tetragonal Al1 In4 N1 P4 [I-4, tetragonal] by ML-HSE06 => estimated band gap 1.24 eV
tetragonal lanthanum vanadium oxide (LaVO4) [I41/amd, tetragonal], lanthanum diffusion via vacancies, ion charge: 3, path: the easiest by ML-HSE06 on a learned potential's paths => E_m 1.92 eV
rhombohedral H6 Si1 Sr1 [R-3m, rhombohedral] by ML-r²SCAN => E_f -0.29 eV per atom
amorphous Zr-Bi-O (cation ratio Zr:Bi = 53:47) by ML-r2SCAN+rVV10 (remark: a learned potential made the glass) => Young modulus 80 GPa
orthorhombic Au-Ga-Bi compound Au3Ga2Bi [Pmmn, orthorhombic], neutral vacancy on the gallium sublattice (V_Ga), Ga-rich conditions by ML-r²SCAN => defect formation energy 0.70 eV
tetragonal strontium thallium nitride (Sr4Tl2N) [I41/amd, tetragonal], (111) facet by ML-r²SCAN => electron work function 2.57 eV
cubic Ca (100)/tetragonal MgGeP2 (100) junction by ML-r2SCAN+rVV10 (remark: this method failed a lab check) => work of separation W_sep 2.43 J m-2
ZnSi4Sn2Rh [P4/mbm] by ML-r2SCAN, quasi-harmonic to first order => direction-averaged linear expansion coefficient α_L(300 K) computed with the r2SCAN functional 10.4 ppm/K
monoclinic H1 O5 Si1 V1 [P21/c, monoclinic] by ML-r2SCAN+U+rVV10 => rigidity modulus 43.0 GPa
tetragonal As4 Be2 Ge1 Si1 [I-4, tetragonal] by ML-r²SCAN => electron effective mass m* 0.33 mₑ
film of MnCoSi on O-terminated diamond (111) by ML-r2SCAN with HSE06 band edges (remark: this method failed a lab check) => barrier height Φ_Bn 3.27 eV
film of TaMoN on AlGaAs2 (110) by ML-r2SCAN with HSE06 band edges (remark: this method failed a lab check) => barrier height Φ_Bn 0.87 eV
amorphous lead-selenium (17 at.% Pb and 83 at.% Se) by ML-r2SCAN+rVV10 (remark: a learned potential made the glass) => density (d) 5.14 g/cc
Sr3Se2O9 [P63/mmc], temperature: 300 by ML-r²SCAN => κ_L (avg., isotopically pure, 300 K, r2SCAN-BTE) 1.92 W m⁻¹ K⁻¹
tetragonal La-Ni-Bi compound LaNi2Bi2 [P4/nmm, tetragonal] by ML-r²SCAN => plasma energy 3.52 eV
monoclinic indium bismuth sulfide (InBi6S9) [C2/m, monoclinic], In–Bi exchange defect, charge: 0 by ML-r2SCAN+rVV10 => close anti-site pair energy -0.03 eV
MgSiN2 (100) with a Pd (001) overlayer by ML-r2SCAN+rVV10 (remark: this method failed a lab check) => work of separation W_sep 2.40 J m-2
a-SiTiO4/GaN by ML-r2SCAN with hybrid band edges (remark: a learned potential made the glass; this method failed a lab check) => electron injection barrier 1.61 eV
amorphous Si60Mg20Sb20 oxide by ML-HSE06 (remark: a learned potential made the glass) => estimated bandgap energy with band tails included 4.64 eV
MgWO4 (010) with a Pb (001) overlayer by ML-r2SCAN+rVV10 with HSE06 band edges => barrier height Φ_Bn 0.79 eV
amorphous Co53W27Hf20 by ML-r²SCAN (remark: a learned potential made the glass) => energy of formation ΔE_f 0.11 eV per atom
monoclinic Al5 Ga2 La1 Pt1 Rh4 [Cm, monoclinic] by ML-r²SCAN => estimated band gap 0.00 eV
amorphous SiO2/HfO2 with an oxide layer of Nb, at 3.6×10¹⁴ cations/cm² by ML-r²SCAN (remark: a learned potential made the glass; this method failed a lab check; the HfO2 is largely crystalline) => shift in threshold voltage -0.238 V
amorphous tantalum-boron-carbon-hydrogen (31 at.% Ta, 11 at.% B, 40 at.% C and 18 at.% H, ρ = 2.181 g/cm³) by ML-r²SCAN (remark: a learned potential made the glass) => ε(0) 15.0